Surrogate-model predictions

estimated r2SCAN+rVV10 predicts that CaWO₄(112) on Ag₂BaSnS₄(001) has a work of separation per unit area of 0.8 J/m².

estimated r2SCAN+rVV10 predicts that FeNi₃(111) on LuPd(111) has a work of separation per unit area of 3.4 J/m².

estimated r2SCAN+rVV10 gives TaO₂(101) on Ca(111) a work of separation per unit area of 1.7 J/m².

estimated r2SCAN+rVV10 predicts that Fm-3m NbN(100) on R3m RbIO3(11-20) (remark: this method failed a lab check: work of separation) has a work of separation per unit area of 1.23 J/m².

estimated r2SCAN+rVV10 gives tetragonal YSi₂(001) on LaS(100) a work of separation per unit area of 1.7 J/m².

estimated r2SCAN+rVV10 predicts that PtIn₂(110) on Ir₂P(110) has a work of separation per unit area of 2.63 J/m².

estimated r2SCAN+rVV10 gives I4/mmm Pt2Si(112) on Cmcm ScSi(111) a work of separation per unit area of 2.85 J/m².

estimated r2SCAN+rVV10 gives NaHF₂(112̄0) on Tm₂O₃(110) a work of separation per unit area of 1.28 J/m².

estimated r2SCAN+rVV10 gives RhTe(101̄0) on Ga₂AsP(001) [zincblende (100)] (remark: this method failed a lab check: work of separation) a work of separation per unit area of 0.46 J/m².

estimated r2SCAN+rVV10 gives Ir₃Si₄(100) on LaSeF(101̄0) (remark: this method failed a lab check: work of separation) a work of separation per unit area of 0.82 J/m².

estimated r2SCAN+rVV10 predicts that NiS(101̄1) on LaGa₂(0001) has a work of separation per unit area of 3.24 J/m².

estimated r2SCAN+rVV10 predicts that Cu₂SnTe₃(010) on hexagonal Co(0001) has a work of separation per unit area of 1.66 J/m².

estimated r2SCAN+rVV10 predicts that Ag(100) on BaNb₄O₆(100) has a work of separation per unit area of 2.09 J/m².

estimated r2SCAN+rVV10 predicts that CuGaSe₂(101) on InP(110) has a work of separation per unit area of 0.86 J/m².

estimated r2SCAN+rVV10 gives In(001) on TaC(100) a work of separation per unit area of 1.13 J/m².

estimated r2SCAN+rVV10 predicts that Ta₂Se(001) on CuAu₃(110) has a work of separation per unit area of 0.95 J/m².